Pd3B on CdS(000-1) by ML-r2SCAN => interface energy 0.80 J/m2
interface between Fe$_2$B and ZnO(0001) by ML-r2SCAN => interface energy 2.29 J/m2
interface between ScRh$_3$ and CdSe(0001) by ML-r2SCAN => interface energy -0.04 J/m2
interface between Nb$_6$C$_5$ and Cd$_2$SeTe(001) by ML-r2SCAN => interface energy 0.99 J/m2
interface between ScPd and ZnO(000-1) by ML-r2SCAN => interface energy -3.93 J/m2
interface between MoNi$_4$ and SiGe(001) by ML-r2SCAN => interface energy -0.27 J/m2
interface between Er$_3$Si$_5$ and AlN(000-1) by ML-r2SCAN => interface energy 1.27 J/m2
LaNi3 on Ge(001) by ML-r2SCAN => interface energy -0.93 J/m2
interface between NbPt$_2$ and c-BN(110) by ML-r2SCAN => interface energy 3.95 J/m2
PdGa5 on In2AsP(110) by ML-r2SCAN => interface energy 0.41 J/m2
TiSb2 on AlSb(001) by ML-r2SCAN => interface energy 0.98 J/m2
interface between Li and CdS(0001) by ML-r2SCAN => interface energy -4.59 J/m2
interface between Ti and BP(001) by ML-r2SCAN => interface energy -0.47 J/m2
interface between Er and c-BN(110) by ML-r2SCAN => interface energy 0.82 J/m2
interface between ScAl$_3$ and BAs(110) by ML-r2SCAN => interface energy 0.79 J/m2
V5Si3 on GaN(0001) by ML-r2SCAN => interface energy 2.19 J/m2